Estimated by a model fitted to DFT

P63/mmc Ta2AlC(0001) on P-3m1 BaMg2P2(10-11)
functional: ML-estimated r2SCAN+rVV10
remark: this method failed a lab check: work of separation
ideal work of separation: 1.88 J m-2